Machine-learning estimates, not calculations

surrogate r²SCAN+rVV10 predicts that a film of Nb6C5 (021) on tetragonal PbTiO3 (100) (remark: this method failed a lab check: work of separation) has a work of separation of 2.1 J/m^2. surrogate r²SCAN+rVV10 gives a film of Ti5Al2C3 (0001) on LaPt2 (111) a work of separation of 3.6 J/m^2. surrogate r²SCAN+rVV10 predicts that I4/mmm MoSi2(001) on P63/mmc Ti2GaC(10-10) has a work of separation of 2.7 J/m^2. surrogate r²SCAN+rVV10 gives a film of ScAl3 (100) on FePt (100) a work of separation of 4.1 J/m^2.